ordered SrGa₀.₅In₀.₅ in No. 11 / ML-r²SCAN / ρ0λ along the best axis: 63.5 ×10⁻¹⁶ Ω m²
Cr₄As₃ in No. 8 / ML-r²SCAN / ρ0λ along the best axis: 29.8 ×10⁻¹⁶ Ω m²